Rough figures, taken from calculations and perturbed at random

According to approximate HSE, a substitutional Ge impurity at the Y site adjacent to a substitutional Zr impurity at the Y site (GeY–ZrY) in C-type yttria has a pair binding energy (Ge$_{\mathrm{Y}}^{-}$ + Zr$_{\mathrm{Y}}^{+}$ → (Ge$_{\mathrm{Y}}$-Zr$_{\mathrm{Y}}$)$^{0}$, positive means attraction) of 0.54 eV.
According to approximate HSE, Cl on O's site next to Hf on Zr's site in monoclinic ZrO2 (P21/c) has a pair binding energy (Fermi energy at the conduction band edge, positive means attraction) of 0.02 eV.
According to approximate HSE, a substitutional Li impurity at the Ga site adjacent to a substitutional Si impurity at the Ga site (LiGa–SiGa) in wurtzite gallium nitride has a pair binding energy (Li$_{\mathrm{Ga}}^{0}$ + Si$_{\mathrm{Ga}}^{+}$ → (Li$_{\mathrm{Ga}}$-Si$_{\mathrm{Ga}}$)$^{+}$, positive means attraction) of -0.07 eV.
At the approximate HSE level, a substitutional Be impurity at the Si site adjacent to a substitutional P impurity at the C site (BeSi–PC) in 4H-silicon carbide shows a pair binding energy (Be$_{\mathrm{Si}}^{2-}$ + P$_{\mathrm{C}}^{+}$ → (Be$_{\mathrm{Si}}$-P$_{\mathrm{C}}$)$^{-}$, positive means attraction) of 1.38 eV.
According to approximate HSE, a substitutional Mg impurity at the Si site adjacent to a substitutional S impurity at the O site (MgSi–SO) in α-quartz silica (remark: the host may rearrange around Mg_Si(+1); a lower state of Mg_Si(+1) may be missing) has a pair binding energy (Mg$_{\mathrm{Si}}^{+}$ + S$_{\mathrm{O}}^{+}$ → (Mg$_{\mathrm{Si}}$-S$_{\mathrm{O}}$)$^{2+}$, positive means attraction) of 6.69 eV.
According to approximate HSE, a substitutional Al impurity at the Zn site adjacent to a substitutional Ga impurity at the Zn site (AlZn–GaZn) in wurtzite zinc oxide has a pair binding energy (Al$_{\mathrm{Zn}}^{+}$ + Ga$_{\mathrm{Zn}}^{+}$ → (Al$_{\mathrm{Zn}}$-Ga$_{\mathrm{Zn}}$)$^{2+}$, positive means attraction) of -0.32 eV.
According to approximate HSE, a substitutional Mg impurity at the Al site adjacent to a substitutional N impurity at the O site (MgAl–NO) in theta-aluminum oxide (C2/m) has a pair binding energy (Mg$_{\mathrm{Al}}^{-}$ + N$_{\mathrm{O}}^{+}$ → (Mg$_{\mathrm{Al}}$-N$_{\mathrm{O}}$)$^{0}$, positive means attraction) of 0.49 eV.
At the approximate HSE level, a substitutional Te impurity at the As site adjacent to a substitutional Zn impurity at the Ga site (TeAs–ZnGa) in CuAu-I ordered In$_{0.5}$Ga$_{0.5}$As (alloy in an ordered configuration) shows a pair binding energy (Te$_{\mathrm{As}}^{+}$ + Zn$_{\mathrm{Ga}}^{-}$ → (Te$_{\mathrm{As}}$-Zn$_{\mathrm{Ga}}$)$^{0}$, positive means attraction) of 0.09 eV.
At the approximate HSE level, Pt at a substitutional site adjacent to a Li interstitial (Pt$_{\mathrm{Si}}$–Li$_{\mathrm{i}}$) in diamond cubic silicon (Fd-3m) shows a pair binding energy (Pt$_{\mathrm{Si}}^{-}$ + Li$_{\mathrm{i}}^{+}$ + e⁻ → (Pt$_{\mathrm{Si}}$-Li$_{\mathrm{i}}$)$^{-}$, positive means attraction) of 1.29 eV.
At the approximate HSE level, a substitutional C impurity at the O site adjacent to a substitutional Sr impurity at the Hf site (CO–SrHf) in ferroelectric orthorhombic hafnia (remark: C_O–Sr_Hf(+5) has rearranged away from the named sites; C_O–Sr_Hf(+5) may not be converged; the host may rearrange around C_O(+6); C_O(+6) may not be converged) shows a pair binding energy (C$_{\mathrm{O}}^{6+}$ + Sr$_{\mathrm{Hf}}^{-}$ → (C$_{\mathrm{O}}$-Sr$_{\mathrm{Hf}}$)$^{5+}$, positive means attraction) of 1.79 eV.
At the approximate HSE level, a substitutional S impurity at the As site adjacent to the Ga vacancy (SAs–VGa) in zinc-blende gallium arsenide (F-43m) (remark: v_Ga can rearrange into a lower defect) shows a pair binding energy (S$_{\mathrm{As}}^{+}$ + V$_{\mathrm{Ga}}^{2-}$ → (S$_{\mathrm{As}}$-V$_{\mathrm{Ga}}$)$^{-}$, positive means attraction) of 0.99 eV.
According to approximate HSE, Al on La's site next to Al on La's site in hexagonal La2O3 (P-3m1) has a pair binding energy (Fermi energy at mid-gap, positive means attraction) of -0.21 eV.